Machine-learning estimates, not calculations

Crystal & Theory & Remark & W_sep [J m⁻²] \\
\hline
Im3̄m Nb(100)/I4/mmm K₂HgO₂(001) interface & ML-predicted r2SCAN+rVV10 & this method failed a lab check: work of separation & 3 \\
P-62m Pd2Si(0001) on Imma Ca3GeO(110) & ML-predicted r2SCAN+rVV10 & this method failed a lab check: work of separation & 2.2 \\
Cmcm InI(010)/R3̄m B(011̄2) interface & ML-predicted r2SCAN+rVV10 & - & 1.8 \\
P42/mnm MoO2(101) on Pm-3m TmMg(100) & ML-predicted r2SCAN+rVV10 & - & 4.2 \\